Learned estimates of DFT results for materials that may not exist (not first-principles results)

[ML-r2SCAN] hexagonal HfRhGaC in P63mc: transverse sound velocity = 2.90 km s⁻¹